Estimates, from a fitted model

For each compound: ML-estimated work function Φ [eV]; ML-estimated formation enthalpy [eV per atom]; ML-estimated room-temperature thermal conductivity [W/(m K)]; ML-estimated point of fusion [K]
MnCrCuSe5P is 5.09 -0.48 1.61 1100
PdSSi is 5.11 -0.61 8.1 1300
germanium(II) oxide is 5.52 -1.4 6.4 1000
Ti0.92Nb0.08C0.91 is 4.25 -1.0 35.9 3200
Co₀.₂Rh₀.₈ is 5.03 0.02 88 1800
YbCo12C5 is 4.38 -0.07 6.2 1500
Al9S8 (Fm-3m) is 5.18 -1.0 21.6 1400
Ce₀.₉₄Er₀.₀₆B₆.₂ is 2.67 -0.54 41.2 2900
La5Cl8 is 3.15 -2.3 2.01 1200
Ag₃As₀.₈₇Sb₀.₁₃S₃ is 5.25 -0.17 0.298 750
PbS₂Sr (Pnma) is 4.01 -1.5 1.24 1500
InGa3Sb4 is 4.51 -0.19 8.3 890
B₆Mn is 4.80 -0.21 29.0 2100
Nb₄NdSe₈ is 4.55 -1.2 1.56 1800
GeH₆CBr₃N is 4.78 -0.43 0.96 420
NdMg4 is 3.53 -0.11 19.3 990
GeBi₀.₅Sb₁.₅Te₄ is 5.07 -0.19 0.64 800
AlY₂ is 3.30 -0.39 6.1 1400
EuSi is 2.79 -0.72 4.69 1600
AlAs₅Ca₄Ni₂ is 3.15 -1.0 7.0 1500
Sn₃Sr (Pm3̄m) is 3.51 -0.49 17.1 950
aluminum monoselenide is 5.36 -1.0 14.3 1400
C0.96N0.04 is 4.78 0.04 108 1800
PtTe1.94O0.06 is 4.70 -0.28 14.8 1400
SiB₁₁H₁₅C₄F₆ is 5.04 -0.77 2.81 430
Ca₁.₉Ti₀.₁N is 2.90 -0.9 20.0 1400
ClMn is 4.15 -1.0 2.65 930
Se0.6Pt0.4 is 5.29 -0.32 5.2 1300
Si0.28Ge0.72 is 4.86 -0.03 24.6 1100
La₀.₇₇Sr₀.₂₃B₆ is 2.53 -0.50 65 2900
CeP₆ (Pm3̄m) is 4.11 -0.56 4.04 1200
LuO12 is 5.58 -0.51 1.54 460